* Au(111)/GeS monolayer junction: ML-r2SCAN+rVV10 unrelaxed work of separation 0.82 J/m²
* monolayer Sb2Te3 on Ta(111): ML-r2SCAN+rVV10 unrelaxed work of separation 4.90 J/m²
* monolayer GeS on IrO2(110): ML-r2SCAN+rVV10 unrelaxed work of separation 2.77 J/m²
* AuIn₂(111)/SnS₂ monolayer junction: ML-r2SCAN+rVV10 unrelaxed work of separation 0.64 J/m²
* Pt(110)/MoTe₂ monolayer junction: ML-r2SCAN+rVV10 unrelaxed work of separation 1.77 J/m²
* RuAl(110)/BiOI monolayer junction: ML-r2SCAN+rVV10 unrelaxed work of separation 0.70 J/m²
* Sb(0001)/phosphorene monolayer junction: ML-r2SCAN+rVV10 unrelaxed work of separation 0.31 J/m²
* Rh(110)/GaTe monolayer junction: ML-r2SCAN+rVV10 unrelaxed work of separation 1.67 J/m²
* In(001)/GeSe monolayer junction: ML-r2SCAN+rVV10 unrelaxed work of separation 0.51 J/m²
* Ir(111)/Bi₂Te₃ monolayer junction: ML-r2SCAN+rVV10 unrelaxed work of separation 1.63 J/m²
* Zn(101̄0)/MoS₂ monolayer junction: ML-r2SCAN+rVV10 unrelaxed work of separation 0.43 J/m²
* Mo(110)/PdSe₂ monolayer junction: ML-r2SCAN+rVV10 unrelaxed work of separation 4.63 J/m²